Estimated by a model fitted to DFT

Q: What does ML-r2SCAN give for Ni migration by the vacancy mechanism in SiC [F-43m] (3C, on C's site, paired with a vacancy of C, charge 0)?
A: The migration barrier is 5.14 eV.

Q: What does ML-predicted r2SCAN give for the Mn_In-V_In pair, q = +1 in InP [F-43m] (zinc-blende)?
A: The diffusion barrier is 2.2 eV.

Task: estimate the ML-estimated r2SCAN result for N(i) carrying total charge +3 in α-quartz SiO2.
Answer: migration barrier 1.19 eV

Task: estimate the ML-predicted r2SCAN result for the interstitial I atom carrying total charge -1 in cubic BN.
Answer: migration enthalpy 2.74 eV

Task: estimate the estimated HSE06 result for interstitial Ti atoms, q = +4 in Ge [Fd-3m] (diamond-cubic).
Answer: hopping barrier for long-range diffusion 1.33 eV

Q: What does estimated r2SCAN give for the +1 state of Br_i in ZrSiO4 (zircon-type)?
A: The energy barrier for diffusion (excluding formation) is 0.27 eV.

Task: estimate the ML-predicted r2SCAN result for Fe_int carrying total charge +3 in HfO2 [P21/c] (monoclinic).
Answer: migration energy 3.31 eV

Q: What does surrogate r2SCAN give for mobile interstitial C [0] in ZnSe [F-43m] (zinc-blende)?
A: The migration enthalpy is 0.96 eV.

Q: What does ML-HSE06 give for interstitially diffusing Ba carrying total charge +2 in GaAs [F-43m] (zinc-blende)?
A: The energy barrier for diffusion (excluding formation) is 1.35 eV.

Task: estimate the ML-estimated r2SCAN result for mobile interstitial Ta with charge +3 in AlAs (zinc-blende).
Answer: kinetic barrier to long-range diffusion 1.85 eV

Task: estimate the ML-estimated r2SCAN result for the interstitial Ta atom in the +2 charge state in Al2O3 (θ-phase).
Answer: migration energy 1.48 eV

Task: estimate the ML-r2SCAN result for vacancy-mediated O diffusion in Co [P63/mmc] (hcp, on Co's site, paired with a vacancy of Co).
Answer: migration barrier 0.77 eV

Task: estimate the surrogate r2SCAN result for Ti substituting Zn and migrating via a Zn vacancy in the 0 charge state in ZnTe (zinc-blende).
Answer: activation energy for migration 1.4 eV

Q: What does ML-HSE06 give for the Ca interstitial [+2] in MoS2 (bulk 2H)?
A: The hopping barrier for long-range diffusion is 1.35 eV.

Task: estimate the ML-estimated r2SCAN result for mobile interstitial Ta in the +2 charge state in bulk 2H-WSe2.
Answer: energy barrier for diffusion (excluding formation) 1.73 eV

Q: What does ML-estimated r2SCAN give for S migration by the vacancy mechanism in ZrN [Fm-3m] (rock-salt, on N's site, paired with a vacancy of N)?
A: The energy barrier for diffusion (excluding formation) is 3.99 eV.

Q: What does ML-predicted r2SCAN give for Se on O moving with a neighbouring V_O with charge +2 in BeO [P63mc] (wurtzite)?
A: The migration energy is 3.22 eV.

Q: What does ML-predicted HSE06 give for vanadium interstitial migration in ZnS [F-43m, cubic] (zinc-blende, neutral charge state)?
A: The migration barrier is 1.09 eV.

Q: What does ML-predicted r2SCAN give for interstitial Fe atoms in charge state 0 in Sc2O3 (bixbyite)?
A: The long-range migration barrier is 0.94 eV.

Q: What does ML-estimated HSE06 give for Lu atom at an interstitial site, q = +3 in GaN (wurtzite)?
A: The energy barrier for diffusion (excluding formation) is 1.54 eV.

Q: What does ML-predicted r2SCAN give for the -1 state of Au on interstitial sites in ZrO2 (tetragonal)?
A: The migration barrier is 1.33 eV.

Task: estimate the estimated HSE06 result for Pt migration by the interstitial mechanism in BAs [F-43m] (zinc-blende, charge 0).
Answer: energy barrier for diffusion (excluding formation) 1.22 eV

Task: estimate the ML-r2SCAN result for interstitial Mn atoms in the +1 charge state in wurtzite AlN.
Answer: long-range migration barrier 2.53 eV

Q: What does surrogate r2SCAN give for Te_N–V_N pair in TaN [P-6m2] (WC-type)?
A: The kinetic barrier to long-range diffusion is 5.35 eV.